Estimates, from a fitted model

# ML-estimated band gap [eV]; ML-estimated bulk modulus [GPa]; ML-estimated optical dielectric constant; ML-estimated enthalpy of formation [eV/atom]; ML-estimated θ_D [kelvin]
ErFO is 7.1 150 3.13 -4.2 402
InK3Sb2 is 0.9 18 7.4 -0.50 168
SeAs0.98Bi0.02 is 1.6 18 11.1 -0.12 173
Co2O7SrTb2 is 1.3 160 5.3 -2.7 428
S3W is 1.6 28 8.6 -0.53 212
Ge3InS8Ag is 2.5 32 5.8 -0.49 233
TeS4N4 is 2.2 13 5.6 0.48 190
InLaBa2Se5 is 2.3 42 6.0 -1.9 205